| Crystal | Theory | Energy per unit interface area [J/m²] |
|---|---|---|
| film of HfC on Ge(100) | ML-r2SCAN | 1.1 |
| VPt3 on GaN(0001) | ML-r2SCAN | 1.3 |
| film of RuZn3 on GaN(0001) | ML-r2SCAN | 1.3 |
| film of Pd2B on Si(100) | ML-r2SCAN | 0.1 |